# Output of a DFT surrogate for known or invented materials (not calculations)

With ML-r2SCAN+U, we obtain for SrPrCoO4 (Cmcm) a Poisson's ratio ν of 0.256.